Estimates, from a fitted model

Columns: ML-estimated mean atomic volume [Å³]; ML-estimated total thermal conductivity [W/mK]
Yb₂Mo₃H₂Se₂O₁₇: 13.1 2.0
Y₅GaGe₃: 24 3.0
O0.12Zr2.88As: 19.9 2.7
NdAl2Se: 23 18
Y₃P₂BrO: 23 2.2
Na₂Ti₂Ta₂O: 17.6 5.9
Tb₁.₂₅Ga₃.₇₅S₇: 21 1.3
BaTcO₃: 13.3 5.3
Sr₂CoO₂Cu₂W₂: 16.2 2.9
BiRu₀.₉₆W₀.₀₄Se (P2₁/c): 21 3.2
BaSr₂Zr₂O₇: 15.1 2.1
CuB₆Cl₆: 18.4 1.7
Tm₂Zn(SO₄)₂(TeO₃)₂: 13.4 1.2
Tm₃Lu₃Sb₄Ir₃Pd₄: 19.9 10
Cr2H9P3N3O7: 10.1 2.9
MgBaNiTi₃O₉: 11.6 2.2
ScNi₈CuGe₄: 12.6 9
C₃CaH₁₀N₂Te: 11.1 1.8
La₅Ni₄Si₁₀: 18.6 20
DyCdTa: 23 15
SrCaN: 26 42
Rb2TeO4: 19.5 1.5
CuF₃H₆ISe₃: 15.6 1.1
Zn₃Mn₂Si₃O₁₂: 10.7 3.0
Rb2Cr3Se2O14: 16.1 1.9
ordered Zn₀.₅Hg₀.₅O₂C₂P₂: 18.2 2.7
NaCl₁₃Mo₆: 24 1.1
Tm₃Ga₄Ge₄: 19.2 19
Sm₂TlGe₂: 24 10
K₃PrNb₂Se₁₁: 28 0.69
Tl4Au6Se5: 25 0.48
Cs₅Ge₆AgSe₂₇: 31 0.53